Task: estimate the ML-r2SCAN result for a (112) slab of Zn2TeO (space group P-4m2).
Answer: r2SCAN Ead(H2O) -0.76 eV

Task: estimate the ML-r2SCAN+rVV10 result for HgIn2S2Se2 (space group C2).
Answer: conduction-band effective mass 0.153 m0

Q: What does ML-HSE06+SOC give for the In0.5625Al0.4375As0.3125P0.6875/HgxZn1−xSe (x = 0.6875) heterojunction, coherently strained to (001)-oriented Zn0.625Cd0.375Se (remark: this method failed a lab check)?
A: The Ev(In0.5625Al0.4375As0.3125P0.6875) - Ev(Hg0.6875Zn0.3125Se) is -0.24 eV.

Q: What does ML-r2SCAN+rVV10 with HSE06 band edges give for aluminum on the iron site in Fr2FeS2 (space group Ibam) (remark: further charges may be stable)?
A: The acceptor ionization energy (−1/0) is 2.02 eV.